Neural-network predictions for possibly hypothetical materials:

RhSi3(221) surface (Cmce, no. 64) / an ML model of the study of adsorption in HSE06 (starting from r²SCAN's structures) / energy of sulfur adsorption with the Heyd–Scuseria–Ernzerhof (HSE06) functional -1.08 eV
LAO(301) surface (Pnma, no. 62) / an ML model of the study of adsorption in HSE06 (starting from r²SCAN's structures) / NH3 adsorption energy (HSE06) -0.94 eV
CrAl3(111) surface (Pm-3m, no. 221) / ML-RPBE / E_ads(O) from RPBE -1.07 eV
BeZn5Sb4 (Pmmn), (201) surface / an ML model of the study of adsorption in HSE06 (starting from r²SCAN's structures) / CO adsorption energy (HSE06) -0.51 eV
La6In2CN (Fm-3m), (111) surface / ML-BEEF-vdW, on RPBE's structures / E_ads of CO (BEEF-vdW) -1.99 eV
Ag3SnCd(012) surface (P21/m, no. 11) / ML-DFT (r2SCAN) / OH adsorption energy (r2SCAN) 0.08 eV
Ho2IrSi(10-1) surface (P21/m, no. 11) / an ML model of the study of adsorption in HSE06 (starting from r²SCAN's structures) / energy of hydrogen adsorption with the Heyd–Scuseria–Ernzerhof (HSE06) functional -0.85 eV
LuAu2(131) surface (Cmmm, no. 65) / ML-RPBE / E_ads(C) from RPBE 3.72 eV